Machine-learning estimates, not calculations

## silver, V_Ag-mediated F_Ag diffusion
ML-DFT-r2SCAN results
migration barrier: 0.5 eV

## InGaZnO4 in P2/m, Co migration by the interstitial mechanism, ordered crystalline, charge 0
ML-DFT-r2SCAN results
migration barrier: 0.41 eV

## AlAs in F-43m, N migration by the vacancy mechanism, zinc-blende, on As's site, paired with a vacancy of As, charge +3
ML-DFT-r2SCAN results
migration barrier: 2.18 eV

## silicon carbide in No. 186, W_i migration, 4H, q = +3
estimated DFT-r2SCAN results
migration barrier: 2.26 eV

## zirconia in No. 137, Ru_i migration, tetragonal, q = +3
ML-predicted DFT-HSE06 results
migration barrier: 2.59 eV

## gallium arsenide, W_i migration, q = +1
estimated DFT-r2SCAN results
migration barrier: 1.32 eV

## titanium dioxide in No. 141, Ru_i migration, anatase, q = +3
surrogate DFT-r2SCAN results
migration barrier: 1.42 eV

## tungsten diselenide in No. 194, Bi_i migration, bulk 2H, q = +1
ML-DFT-HSE06 results
migration barrier: 1.48 eV

## gallium phosphide, V_P-mediated Te_P diffusion, q = 0
estimated DFT-HSE06 results
migration barrier: 3.13 eV

## germanium, V_Ge-mediated H_Ge diffusion, q = -1
estimated DFT-r2SCAN results
migration barrier: 1.44 eV

## cadmium telluride, V_Te-mediated S_Te diffusion, q = 0
estimated DFT-r2SCAN results
migration barrier: 1.59 eV

## Al2O3 in C2/m, S migration by the interstitial mechanism, θ-phase, charge +2
ML-predicted DFT-r2SCAN results
migration barrier: 0.84 eV

## indium phosphide, V_In-mediated Al_In diffusion, q = -3
ML-estimated DFT-HSE06 results
migration barrier: 2.25 eV

## zinc telluride, Zr_i migration, q = +2
surrogate DFT-HSE06 results
migration barrier: 1.54 eV

## C in Fd-3m, Cd migration by the vacancy mechanism, diamond-cubic, on C's site, paired with a vacancy of C, charge +2
ML-estimated DFT-r2SCAN results
migration barrier: 8.58 eV

## SnO in P4/nmm, Be migration by the interstitial mechanism, tetragonal, charge +2
ML-estimated DFT-HSE06 results
migration barrier: 0.77 eV

## LiTaO3 in R3c, N migration by the vacancy mechanism, rhombohedral, on O's site, paired with a vacancy of O, charge -1
ML-estimated DFT-r2SCAN results
migration barrier: 3.28 eV

## ZrSiO4 in I41/amd, Hf migration by the interstitial mechanism, zircon-type, charge +4
ML-predicted DFT-r2SCAN results
migration barrier: 1.42 eV

## calcium fluoride in No. 225, Re_i migration, fluorite-type, q = +3
ML-predicted DFT-r2SCAN results
migration barrier: 2.43 eV

## zinc oxide, V_O-mediated C_O diffusion, q = -2
ML-DFT-HSE06 results
migration barrier: 2.85 eV

## silicon, V_Si-mediated B_Si diffusion, q = -2
surrogate DFT-r2SCAN results
migration barrier: 2.11 eV

## ZnS in F-43m, Sn migration by the interstitial mechanism, zinc-blende, charge +4
ML-estimated DFT-r2SCAN results
migration barrier: 1.94 eV

## platinum, V_Pt-mediated Ta_Pt diffusion
ML-DFT-r2SCAN results
migration barrier: 1.46 eV

## aluminum nitride, V_N-mediated P_N diffusion, q = +3
ML-DFT-r2SCAN results
migration barrier: 3.39 eV